Estimates for ideal, clean interfaces

crystal, theory, remark, work of separation [J m-2]
cubic ZrMo2(111) on tetragonal NiF2(101), ML-r²SCAN+rVV10, this method failed a lab check: work of separation, 1.7
Cmmm Ta5B6(010) on Pnma NiGe(101), ML-r²SCAN+rVV10, -, 4.4
film of Sr(111) on N-terminated antiperovskite-type Ti3AlN(001), ML-r²SCAN+rVV10, "this method has passed no lab check, and failed one on pairs that react", 1.3
tetragonal TaTe4(100) on fcc Pd(110), ML-r²SCAN+rVV10, -, 2.4